- Pd2Si contact to CdS(0001): ML-r2SCAN meta-GGA interface energy 1.0 J/m²